Estimated by a model fitted to DFT

| compound | space group | system | functional | remark | result |
|---|---|---|---|---|---|
| monoclinic hafnium oxide | No. 14 | substitutional Nb impurity at the Hf site complexed with a substitutional Ti impurity at the Hf site | ML-estimated HSE06 | shallow levels aren't counted | transition level above valence band (+1/0) 3.48 eV |
| SiC | P63mc | Ti migration by the interstitial mechanism, 4H, charge +4 | estimated r2SCAN | - | migration barrier 2.78 eV |